Approximate values from a learned model for known or invented materials (not first-principles results).

Compound  Space group  System  Functional  Remark  Result
BaF2 (110) (Fm-3m)/Na2S (110) (Fm-3m)  -  -  ML-r²SCAN+rVV10 with HSE06 band edges  -  band offset VBM(BaF2) − VBM(Na2S) -4.24 eV
glassy SiBON (31.1 at.% Si, 7.8 at.% B, 35.4 at.% O and 25.7 at.% N)  -  -  ML-r²SCAN+rVV10  a learned potential made the glass  mass density (ρ) 2.49 g cm⁻³
Ni (001) deposited on LiGaO2 (100) (β-NaFeO2 structure)  -  -  ML-r²SCAN+rVV10  this method failed a lab check  work of interfacial separation per unit area 2.23 J/m2
TiTa  Pm-3m  (1 0 0) facet  ML-RPBE  -  DFT-RPBE NH3 adsorption energy -0.86 eV
F-43m GaSb(110) on R-3m Bi2Te3(0001)  -  -  ML-r²SCAN+rVV10 with HSE06 band edges  -  band offset VBM(GaSb) − VBM(Bi2Te3) 0.87 eV
HgLaZn2Sb2  P63/mmc  -  ML-r2SCAN  -  incompressibility 49.6 GPa
Ba4PdN  C2/m  -  ML-PBEsol  -  incompressibility 13.5 GPa
Mg4Sn4MoPd13  C2/c  -  ML-r2SCAN  -  modulus of rigidity 37.4 GPa
bilayer GeBi2Se4  -  -  ML-r²SCAN+rVV10  this method failed a lab check  separation work 0.302 J/m2
MoGa  P6/mmm  -  ML-PBEsol  -  E_f -0.09 eV per atom
Ca (001) deposited on LiF (001) (rock salt structure)  -  -  ML-r²SCAN+rVV10 with HSE06 band edges  -  Schottky barrier Φn 3.98 eV
Na4Ca2Co2BrCl  Cm  -  ML-rev-vdW-DF2  -  predicted energy gap 0.00 eV
Ge4H6N2OS  P212121  -  ML-r²SCAN+rVV10  -  E_f -0.39 eV per atom
CdSe0.0625S0.9375/InP heterojunction on a (001) InP substrate  -  -  ML-HSE06 + SOC  this method failed a lab check  band offset CBM(InP) − CBM(CdS0.9375Se0.0625) 0.20 eV
Cu2Al2TeSe3  C2  Y on Al's site, in the growth that favours it most  ML-r²SCAN with HSE06 band edges  further charges may be stable  E_form (EF at midgap) 1.44 eV
CaMgB14  Imma  -  ML-HSE06 + SOC  -  electron effective mass m* 0.41 m0
NbIrBi  P4/nmm  -  ML-r²SCAN+rVV10  -  predicted energy gap 0.00 eV
CaHf3Zn2Al18  Pmm2  (0 0 1) facet  ML-RPBE  -  adsorption energy of atomic nitrogen at the GGA-RPBE level -0.97 eV
Lu2ZnSe4  Pnma  -  ML-r2SCAN  without LO-TO splitting  top zone-centre optical mode 238 cm^-1
BeO (10-10) (P63mc)/NaH (100) (Fm-3m)  -  -  ML-r²SCAN+rVV10 with HSE06 band edges  -  band offset VBM(BeO) − VBM(NaH) -1.87 eV
In0.6875Ga0.3125As0.8125P0.1875/Al0.75In0.25P heterojunction on a (001) GaAs substrate  -  -  ML-HSE06 + SOC  this method failed a lab check  band offset CBM(In0.25Al0.75P) − CBM(In0.6875Ga0.3125As0.8125P0.1875) 0.38 eV
crystalline V3MoN4/a-Al2O3, interfacial oxygen 4.5 nm⁻²  -  -  ML-r2SCAN  a learned potential made the glass; this method failed a lab check  EWF 5.59 eV
BaSnO3  Pm-3m  interstitial H  ML-r²SCAN with HSE06 band edges  further charges may be stable  (+1/0) thermodynamic transition level above the valence band edge 2.51 eV
K2Cu(H2Sr2O7)2·2H2O  P-1  -  ML-r2SCAN  without LO-TO splitting  top zone-centre optical mode 3775 cm^-1